These calculated values have been blurred a little, so none is exact

Hf on La's site next to Si on La's site in hexagonal La2O3 [P-3m1] was studied in approximate DFT-HSE06, where its binding energy of the complex (positive if bound) for (Hf_La-Si_La)⁺² formed from Hf_La⁺¹ + Si_La⁺¹ equals 0.23 eV.